Estimated by a model fitted to DFT

Task: estimate the ML-estimated r2SCAN+rVV10 result for YPt2(110)/magnesium(0001).
Answer: work of separation 2.68 J m-2

Task: estimate the ML-estimated r2SCAN+rVV10 result for rhodium(001) on scheelite-structured YLF(101) (remark: this method failed a lab check: a work of adhesion's change between two substrates).
Answer: work of separation 0.63 J m-2